Predictions of a model fitted to DFT for known or invented materials (not calculations).

We ran ML-r2SCAN meta-GGA on the interface between PdZn and AlN(0001) and found that its interface energy is 2.14 J/m².

When Rb8BaCe4Zn3O16 (P-1) is calculated with ML-r2SCAN meta-GGA, the mean electron mass is 48 m_e.

We ran ML-r2SCAN with HSE06 band edges on the Zn_Cu defect in CsCuTe3Se (P212121) (in the growth that favours it most) (remark: further charges may be stable) and found that its formation energy with Fermi level in mid gap is 0.59 eV.

We ran ML-HSE06 hybrid DFT on the Zr_Sm defect in Rb3SmSb2 (Pccm) (remark: further charges may be stable; 4f levels left out) and found that its transition level above valence band (+1/0) is 1.10 eV.